A fitted model's guesses for materials that may not exist (not first-principles results)

crystal  space group  theory  remark  estimated E_gap [eV]
RbK2Pt8  P6_3/mmc  ML-r2SCAN meta-GGA  -  0.00
Ti5ZrNi6  Ia-3  ML-r2SCAN meta-GGA  -  0.00
Sr7PbCo16O24  Pmmm  ML-r2SCAN+U  -  1.27
BaOs(NO4)2  C2/m  ML-r2SCAN meta-GGA  -  0.68
Yb(IO3)3·2H2O  P-1  ML-r2SCAN+rVV10  -  0.90
Na2Mn4Ni3BiTe8  Cm  ML-r2SCAN meta-GGA  -  0.00
TiPb7Au16S40  Cmcm  ML-r2SCAN+rVV10  -  0.54
ZrPt2Cu  Pmmn  ML-r2SCAN meta-GGA  -  0.00
Tb2FeC2  Immm  ML-r2SCAN meta-GGA  4f levels left out  0.00
Sr6Al9Zn9Ga4  P63/mmc  ML-r2SCAN meta-GGA  -  0.00
BaCu8Zn4  I4/mmm  ML-r2SCAN meta-GGA  -  0.00
CeCuO2  R-3m  ML-optB86b-vdW  -  0.05
Ba6TcAg4Mo7Pt14  I-4m2  ML-r2SCAN meta-GGA  -  0.00
Cs2AgLuBr6  P3  ML-r2SCAN+rVV10  -  3.60
Cs2Li2P2Se6  C2/m  ML-r2SCAN meta-GGA  -  2.01
La2Rh3IrSb4  P-4m2  ML-r2SCAN meta-GGA  -  0.00